Calculated results with some random noise added

monoclinic ZrO$_{2}$, defect pair of Cl at the O position and a vacancy on the O sublattice; approximate HSE06 hybrid DFT; ε(+1/0) − E$_{v}$: 4.26 eV
alpha-Al$_{2}$O$_{3}$, defect pair of Ca at the Al position and Y at the Al position; approximate HSE06 hybrid DFT; pair binding energy (energy released on pairing) for ($\mathrm{Ca_{Al}}$-$\mathrm{Y_{Al}}$)[-1] from $\mathrm{Ca_{Al}}$[-1] + $\mathrm{Y_{Al}}$[0]: -0.09 eV
HfO$_{2}$ in Pca2$_{1}$, defect pair of N at the O position and a vacancy on the O sublattice; approximate HSE06 hybrid DFT (remark: a level of N_O–v_O may be missing); pair binding energy (energy released on pairing) for n-type limit, E$_{F}$ = E$_{c}$: -0.05 eV
TiO$_{2}$ in P4$_{2}$/mnm, $\mathrm{Ag_{i}}$ diffusion, rutile, +2 charge state, unpaired electrons: 1; approximate HSE06 hybrid DFT (remark: The test that the top is a first-order saddle didn't settle); migration barrier E$_{m}$ in the [0 0 1] direction: 0.09 eV
AlN, defect pair of Si at the Al position and Zn at the Al position; approximate HSE06 hybrid DFT; pair binding energy (energy released on pairing) for ($\mathrm{Si_{Al}}$-$\mathrm{Zn_{Al}}$)[+1] from $\mathrm{Si_{Al}}$[+1] + $\mathrm{Zn_{Al}}$[0]: 0.5 eV
monoclinic Ga$_{2}$O$_{3}$, defect pair of Be at the Ga position and C at the O position; approximate HSE06 hybrid DFT; pair binding energy (energy released on pairing) for neutral defects: 0.8 eV
ZrSiO$_{4}$ in I4$_{1}$/amd, defect pair of Al at the Si position and Al at the Si position; approximate HSE06 hybrid DFT (remark: the host may rearrange around Al_Si–Al_Si(+1)); pair binding energy (energy released on pairing) for ($\mathrm{Al_{Si}}$-$\mathrm{Al_{Si}}$)[+1] from $\mathrm{Al_{Si}}$[0] + $\mathrm{Al_{Si}}$[+1]: 0.95 eV
Y$_{3}$Al$_{5}$O$_{12}$ in Ia$\bar{3}$d, $\mathrm{Zr_{i}}$ diffusion, garnet, +4 charge state; approximate r2SCAN meta-GGA (remark: In r2SCAN a form with the displaced host atom further from the guest, or the host further rearranged, lies up to 0.2 eV below the lowest compact form); migration barrier for 3D diffusion: 1.79 eV
GaAs in F-43m, vanadium migration by the interstitial mechanism, zinc-blende, charge +2, unpaired electrons: 3; approximate r2SCAN meta-GGA; migration barrier for 3D diffusion: 1.17 eV
diamond cubic Si in Fd-3m, P on Si's site next to interstitial Ni; approximate HSE06 hybrid DFT; pair binding energy (energy released on pairing) for E$_{F}$ = E$_{v}$ + E$_{g}$/2: -0.14 eV
InGaZnO4 in P2/m, vacancy of O next to interstitial H, an ordered alloy; approximate HSE06 hybrid DFT (remark: v_O–H_i(+3) may not be converged); pair binding energy (energy released on pairing) for p-type limit, E$_{F}$ = E$_{v}$: -0.13 eV
AlAs, $\mathrm{Sn_{i}}$ diffusion, +2 charge state; approximate r2SCAN meta-GGA; migration barrier for 3D diffusion: 0.92 eV
HfSiO$_{4}$ in I4$_{1}$/amd, $\mathrm{Co_{i}}$ diffusion, zircon-type, neutral, unpaired electrons: 1; approximate r2SCAN meta-GGA; migration barrier E$_{m}$ in the [0 0 1] direction: 0.42 eV
GaN, defect pair of Al at the Ga position and Li at the Ga position; approximate HSE06 hybrid DFT; pair binding energy (energy released on pairing) for ($\mathrm{Al_{Ga}}$-$\mathrm{Li_{Ga}}$)[+1] from $\mathrm{Al_{Ga}}$[0] + $\mathrm{Li_{Ga}}$[+1]: 0.4 eV
Ge, defect pair of substitutional S and substitutional Sn; approximate HSE06 hybrid DFT; pair binding energy (energy released on pairing) for E$_{F}$ = E$_{v}$ + E$_{g}$/2: 0.2 eV
GaP, defect pair of Cd at the Ga position and O at the P position; approximate HSE06 hybrid DFT; pair binding energy (energy released on pairing) for E$_{F}$ = E$_{v}$ + E$_{g}$/2: 1.31 eV
4H-SiC in P63mc, Al on Si's site next to Mg on Si's site; approximate HSE06 hybrid DFT; ε(0/-1) − E$_{v}$: 0.81 eV
beta-Si$_{3}$N$_{4}$ in P6$_{3}$/m, defect pair of a Si-on-N antisite defect and a Si-on-N antisite defect; approximate HSE06 hybrid DFT; ε(+2/0) − E$_{v}$: 1.2 eV
HfZrO$_{4}$ in Pc, defect pair of Ga at the Hf position and a vacancy on the O sublattice, ordered arrangement of the alloy atoms; approximate HSE06 hybrid DFT; pair binding energy (energy released on pairing) for ($\mathrm{Ga_{Hf}}$-$\mathrm{V_{O}}$)[-1] from $\mathrm{Ga_{Hf}}$[-1] + $\mathrm{V_{O}}$[0]: 1.48 eV
rhombohedral LaAlO$_{3}$, defect pair of Ca at the La position and Mg at the Al position; approximate HSE06 hybrid DFT (remark: the host may rearrange around Ca_La–Mg_Al(+2)); pair binding energy (energy released on pairing) for ($\mathrm{Ca_{La}}$-$\mathrm{Mg_{Al}}$)[+2] from $\mathrm{Ca_{La}}$[+1] + $\mathrm{Mg_{Al}}$[+1]: 0.7 eV
GaSb in F-43m, Si migration by the interstitial mechanism, zinc-blende, charge +2; approximate r2SCAN meta-GGA; migration barrier for 3D diffusion: 1.37 eV
CuAu-I ordered InGaAs$_{2}$, defect pair of Te at the As position and Zn at the Ga position, ordered arrangement of the alloy atoms; approximate HSE06 hybrid DFT; pair binding energy (energy released on pairing) for ($\mathrm{Te_{As}}$-$\mathrm{Zn_{Ga}}$)[0] from $\mathrm{Te_{As}}$[+1] + $\mathrm{Zn_{Ga}}$[-1]: 0.38 eV
TiN, vacancy-mediated W diffusion on the Ti sublattice; approximate r2SCAN meta-GGA; migration barrier for 3D diffusion: 4.31 eV
zinc-blende SiGe in F$\bar{4}$3m, defect pair of As at the Si position and P at the Si position, ordered arrangement of the alloy atoms; approximate HSE06 hybrid DFT (remark: As_Si–P_Si(+1) can rearrange into a lower defect; As_Si–P_Si can rearrange into a lower defect); ε(+2/+1) − E$_{v}$: 0.89 eV